These calculated values have been blurred a little, so none is exact

rutile (TiO2), Mg(Ti)–Ga(Ti) pair; approximate DFT-HSE06 (remark: sensitive to the host's soft mode); association energy for Fermi level at the host's own trapped electron's level (energy released on pairing): 0.18 eV
3C-SiC, vacancy-assisted diffusion of substitutional Te on Si sites, +1 charge state, unpaired electrons: 1; approximate DFT-HSE06; 3D migration energy barrier Em: 6.38 eV
Si-I, Te(Si)–Au(Si) pair; approximate DFT-HSE06; association energy for (Au(Si)-Te(Si))^{0} formed from Au(Si)^{-} + Te(Si)^{+} (energy released on pairing): 1.78 eV
beta-Ga2O3 in C2/m, monoclinic, Ti(Ga)–In(Ga) pair; approximate DFT-HSE06; charge-state transition level (0/+) referenced to the VBM: 3.48 eV
C-type Y2O3, Ca(Y)–Ca(Y) pair; approximate DFT-HSE06 (remark: the host may rearrange around Ca_Y–Ca_Y(+1)); charge-state transition level (0/+) referenced to the VBM: 0.86 eV
α-Al2O3 in R-3c, rhombohedral, Vac(Al)–Hf(Al) pair; approximate DFT-HSE06; charge-state transition level (2-/-) referenced to the VBM: 1.02 eV
monoclinic HfO2 in P21/c, monoclinic, N(i)–Sn(Hf) pair; approximate DFT-HSE06; charge-state transition level (2+/3+) referenced to the VBM: 1.41 eV
beta-Si3N4, Mg(Si)–Mg(Si) pair; approximate DFT-HSE06; association energy for (Mg(Si)-Mg(Si))^{3-} formed from Mg(Si)^{2-} + Mg(Si)^{-} (energy released on pairing): -0.59 eV